Machine-learning estimates, not calculations

Crystal & Symmetry & System & Theory & Result \\
\hline
InGaZnO4 & P2/m & W at a site normally held by Zn and Na at a site normally held by Ga on neighbouring sites, an ordered alloy & surrogate HSE06 & stabilization energy of the pair in Na_Ga(-2) + W_Zn(+4) → Na_Ga–W_Zn(+2) 2.65 eV \\
polar orthorhombic HfO2 & - & nearest-neighbour pair of a single Nb atom replacing Hf and P substituting for Hf & ML-HSE06 & energy lowering upon pairing, Nb_Hf(-1) + P_Hf(-1) → Nb_Hf–P_Hf(-2) 0.15 eV \\
diamond (C) & - & one Ge atom in place of a host C atom directly beside an extra Cu atom between lattice sites & surrogate HSE06 & neutral binding energy 0.1 eV \\
alpha-quartz SiO2 & - & zinc on the silicon site beside hafnium at a silicon site & ML-estimated HSE06 & association energy for Hf_Si(0) + Zn_Si(0) → Hf_Si–Zn_Si(0) 1.03 eV \\
hexagonal GaN & - & Ta substituting for Ga beside Si substituting for Ga & ML-HSE06 & binding energy (positive if they attract) (Fermi level at the conduction band's bottom) 0.12 eV \\
rutile TiO2 & - & nearest-neighbor pair of Mg in place of one Ti atom and In in place of one Ti atom & ML-predicted HSE06 & charge-conserving binding energy for In_Ti(-1) + Mg_Ti(0) → In_Ti–Mg_Ti(-1) 0.29 eV \\
α-Al2O3 & - & sodium substituting for aluminum next to a V_O vacancy & ML-predicted HSE06 & binding energy (attraction positive) for Na_Al(-2) + v_O(+2) → Na_Al–v_O(0) 3.12 eV \\
cubic InP & F-43m & As_In-S_P pair & estimated HSE06 & pair binding energy for a Fermi level at the conduction band's bottom 0.71 eV \\
tetragonal SrTiO3 & - & complex of I substituting for O and substitutional W on the Sr sublattice & ML-HSE06 & binding energy (positive if they attract) (I_O(+3) + W_Sr(+4) → I_O–W_Sr(+7)) -0.26 eV \\
rutile SnO2 & - & N on O's site next to Zr on Sn's site & ML-estimated HSE06 & binding energy for N_O(+3) + Zr_Sn(0) → N_O–Zr_Sn(+3) 0.52 eV \\
zinc-blende GaP & - & first-neighbour pair formed by an extra C atom between lattice sites and a single P vacancy & ML-predicted HSE06 & binding energy (positive if they attract) (v_P(-1) + C_i(-2) → v_P–C_i(-3)) 1.62 eV \\
orthorhombic Si2N2O & - & C_i interstitial next to a Co interstitial & ML-HSE06 & binding energy evaluated at mid-gap 1.33 eV \\
β-Si3N4 & - & In_Si substitutional defect adjacent to Sc occupying one Si site & surrogate HSE06 & binding energy of the neutral pair 0.36 eV \\
4H-SiC & - & one Zn atom in place of a host C atom and the Cl_C substitutional defect on neighbouring sites & ML-HSE06 & binding energy (positive if they attract) (Fermi level at mid-gap) 2.6 eV \\
wurtzite ZnO & P63mc & first-neighbour pair formed by Zn at an interstitial site and As substituting for O & estimated HSE06 & neutral complex dissociation energy 2.71 eV \\
wurtzite AlN & P63mc & substitutional chlorine on the nitrogen sublattice next to zirconium at an aluminum site & ML-predicted HSE06 & charge-conserving binding energy for Cl_N(+2) + Zr_Al(+1) → Cl_N–Zr_Al(+3) -1.13 eV \\
m-ZrO2 & - & complex of Ba substituting for Zr and an extra, interstitial Mn atom & ML-estimated HSE06 & binding energy (attraction positive) for Ba_Zr(-2) + Mn_i(+3) → Ba_Zr–Mn_i(+1) 1.79 eV \\
zinc-blende GaSb & F-43m & Ba in place of one Ga atom beside As substituting for Sb & ML-predicted HSE06 & complex binding energy with E_F at the conduction band's bottom 0.42 eV \\
diamond-cubic Ge & Fd-3m & Si on the Ge sublattice with Sn on the Ge sublattice as its nearest neighbour & surrogate HSE06 & binding energy with pair and constituents neutral 0.01 eV \\
wurtzite BeO & - & Br in place of one O atom next to an I atom occupying an O site & ML-predicted HSE06 & charge-neutral pair binding energy 2.14 eV \\
CuAu-I ordered InGaAs2 & P-4m2 & Y on the In sublattice in the first coordination shell of substitutional Be on the Ga site, an ordered alloy & ML-predicted HSE06 & binding energy (Fermi level at the valence band's top) 0.02 eV \\
HfZrO4 & Pc & nearest-neighbor pair of S on the O site and a F atom occupying an O site, an ordered alloy & surrogate HSE06 & binding energy (Fermi level at the host's own trapped hole's level) -1.01 eV \\
quartz-type GeO2 & - & Be occupying one Ge site and the C_Ge substitutional defect on neighbouring sites & ML-HSE06 & charge-conserving binding energy for Be_Ge(0) + C_Ge(0) → Be_Ge–C_Ge(0) 0.86 eV \\
bixbyite In2O3 & - & Ba occupying one In site and one C atom in an interstitial position side by side & estimated HSE06 & binding energy (positive if they attract) (Ba_In(-1) + C_i(+4) → Ba_In–C_i(+3)) 2.18 eV \\
ceria (CeO2) & Fm-3m & Al replacing a Ce atom paired with Te substituting for O & ML-predicted HSE06 & binding energy associated with Al_Ce(-1) + Te_O(+4) → Al_Ce–Te_O(+3) 3 eV \\
B1 MgO & - & substitutional F on the O site and O substituting for Mg side by side & ML-estimated HSE06 & binding energy for F_O(+1) + O_Mg(-2) → F_O–O_Mg(-1) 2.12 eV \\
sphalerite-type CdTe & - & nearest-neighbor pair of an O_i interstitial and an iron atom occupying a cadmium site & ML-estimated HSE06 & binding energy, neutral complex from neutral partners 0.23 eV \\